Surrogate-model predictions

{"formula": "cubic HoTe(100)/hexagonal LaSeF(10-12) interface", "xc": "estimated r2SCAN+rVV10", "remark": "this method failed a lab check: work of separation", "interfacial work of separation [J m⁻²]": 1.01}
{"formula": "cubic NdSe(100)/cubic ZrRh3(110) interface", "xc": "estimated r2SCAN+rVV10", "interfacial work of separation [J m⁻²]": 2.85}
{"formula": "P4/mmm TaRu(101) on P42/mnm RuO2(110)", "xc": "estimated r2SCAN+rVV10", "interfacial work of separation [J m⁻²]": 4.65}
{"formula": "cubic LaPb3(110)/cubic Fe3Al(100) interface", "xc": "estimated r2SCAN+rVV10", "interfacial work of separation [J m⁻²]": 2.15}
{"formula": "P63/mmc Ta4AlC3(0001) on Fm-3m TaC(100)", "xc": "estimated r2SCAN+rVV10", "interfacial work of separation [J m⁻²]": 3.68}
{"formula": "orthorhombic MoP2(111)/cubic Si(111) interface", "xc": "estimated r2SCAN+rVV10", "remark": "this method failed a lab check: work of separation", "interfacial work of separation [J m⁻²]": 2.28}
{"formula": "hexagonal TiSe(10-10)/trigonal SrMg2Sb2(0001) interface", "xc": "estimated r2SCAN+rVV10", "remark": "this method failed a lab check: work of separation", "interfacial work of separation [J m⁻²]": 0.43}
{"formula": "R-3m MoB2(10-14) on I4/mcm Fe2B(101)", "xc": "estimated r2SCAN+rVV10", "interfacial work of separation [J m⁻²]": 3.84}
{"formula": "Pm-3m TaIr3(111) on Pm-3m SrHg(111)", "xc": "estimated r2SCAN+rVV10", "interfacial work of separation [J m⁻²]": 2.59}
{"formula": "orthorhombic Sr3GeO(010)/orthorhombic BiVO4(010) interface", "xc": "estimated r2SCAN+rVV10", "interfacial work of separation [J m⁻²]": 1.35}
{"formula": "tetragonal CoPt(101)/tetragonal CdGeAs2(110) interface", "xc": "estimated r2SCAN+rVV10", "remark": "this method failed a lab check: work of separation", "interfacial work of separation [J m⁻²]": 2.11}
{"formula": "tetragonal NbGa3(001)/cubic HoS(100) interface", "xc": "estimated r2SCAN+rVV10", "interfacial work of separation [J m⁻²]": 2.18}
{"formula": "tetragonal Ta2Se(001)/cubic SrHg(110) interface", "xc": "estimated r2SCAN+rVV10", "interfacial work of separation [J m⁻²]": 0.99}
{"formula": "hexagonal Cd(10-10)/cubic Ir(110) interface", "xc": "estimated r2SCAN+rVV10", "interfacial work of separation [J m⁻²]": 3.45}
{"formula": "tetragonal ZrH2(101)/cubic SrMg(100) interface", "xc": "estimated r2SCAN+rVV10", "interfacial work of separation [J m⁻²]": 1.46}
{"formula": "trigonal SrMg2Sb2(0001)/orthorhombic V2MoO8(010) interface", "xc": "estimated r2SCAN+rVV10", "interfacial work of separation [J m⁻²]": 1.43}